Surrogate-model predictions

Formula & Symmetry & System & Method & Remark & Result \\
\hline
sphalerite zinc selenide & - & F–Ni defect pair (F$_\text{Se}$–Ni$_\text{i}$) & estimated HSE06 & - & E$_b$ (energy released on pairing) for (F$_\text{Se}$-Ni$_\text{i}$) (q = +3) from F$_\text{Se}$ (q = +1) + Ni$_\text{i}$ (q = +2) -0.55 eV \\
h-boron nitride & - & Zr–F defect pair (Zr$_\text{B}$–F$_\text{i}$) & estimated HSE06 & - & E$_b$ (energy released on pairing) for (Zr$_\text{B}$-F$_\text{i}$) (q = 0) from Zr$_\text{B}$ (q = +1) + F$_\text{i}$ (q = -1) 2.51 eV \\
4H-SiC & P63mc & F on C's site next to O on C's site & estimated HSE06 & - & E$_b$ (energy released on pairing) for (F$_\text{C}$-O$_\text{C}$) (q = +5) from F$_\text{C}$ (q = +3) + O$_\text{C}$ (q = +2) -1.98 eV \\
2H-tungsten disulfide & - & Mn–Sc defect pair (Mn$_\text{W}$–Sc$_\text{W}$) & ML-predicted HSE06 & shallow levels aren't counted & charge-state transition level (-1/0) referenced to the VBM 0.3 eV \\
diamond cubic silicon & Fd-3m & Au–Ni defect pair (Au$_\text{Si}$–Ni$_\text{Si}$) & ML-HSE06 & - & E$_b$ (energy released on pairing) for neutral defects 1.51 eV \\
diamond-cubic germanium & Fd-3m & Zr–Mn defect pair (Zr$_\text{Ge}$–Mn$_\text{i}$) & ML-HSE06 & - & E$_b$ (energy released on pairing) for neutral defects 0.39 eV \\
beta-Si3N4 & P63/m & Nb on Si's site next to a vacancy of Si & surrogate HSE06 & shallow levels aren't counted & charge-state transition level (-2/-1) under the CBM 3.21 eV \\
2H-tungsten diselenide & - & Ga–H defect pair (Ga$_\text{W}$–H$_\text{i}$) & ML-HSE06 & - & E$_b$ (energy released on pairing) for (Ga$_\text{W}$-H$_\text{i}$) (q = 0) from Ga$_\text{W}$ (q = -1) + H$_\text{i}$ (q = +1) 0.7 eV \\
hexagonal lanthanum oxide & P-3m1 & C–Co defect pair (C$_\text{La}$–Co$_\text{i}$) & surrogate HSE06 & - & E$_b$ (energy released on pairing) for (C$_\text{La}$-Co$_\text{i}$) (q = +5) from C$_\text{La}$ (q = +2) + Co$_\text{i}$ (q = +3) 0.34 eV \\
rutile SnO2 & P42/mnm & B on Sn's site next to B on Sn's site & surrogate HSE06 & - & E$_b$ (energy released on pairing) for E$_F$ at the VBM 1.59 eV \\
B4 zinc oxide & - & Co–Na defect pair (Co$_\text{i}$–Na$_\text{i}$) & surrogate HSE06 & - & E$_b$ (energy released on pairing) for (Co$_\text{i}$-Na$_\text{i}$) (q = +2) from Co$_\text{i}$ (q = +1) + Na$_\text{i}$ (q = +1) -0.39 eV \\
β-gallium oxide & C2/m & Co–Cu defect pair (Co$_\text{i}$–Cu$_\text{i}$) & ML-HSE06 & shallow levels aren't counted & charge-state transition level (+3/+4) referenced to the VBM 1.36 eV \\